Estimates, from a fitted model

ML-estimated E_g [electron volts]
KAs4O6I0.8Cl0.2: 3.30
Bi4SiBr6: 1.02
Ta2Tl4O11: 2.41
GdAs2LaO8: 5.49
Cs2GaHg2Cl9: 3.86
NaSr2ReN4: 2.30
SrNb2As2O11: 3.28
K4Sn3S14: 2.40
Li2NiGe3S8: 2.20
Cs2AgBi0.15In0.85I6: 1.73
PrZnAsO0.9Ba0.1: 1.58
Bi2Te1.8SeS0.2: 0.28
K2CeP1.2V0.8O8: 2.55
GaSBr (Pnma): 3.59
Cs2Pt0.1Pd0.9I6: 1.07
La3Sc2Cu2S2O5: 2.53
H1.6F0.4: 11.57
YPrW2O9: 3.86
Ba0.51Sr1.49ZnWO6: 3.62
Fe1.6Sc0.4O3: 1.98
Rb3Hg2Cl7: 3.71
Li0.3Ag0.7PSe2: 1.98
Cu0.05Ag0.95FeO2: 1.87
Cd0.94Mg0.06Se: 1.91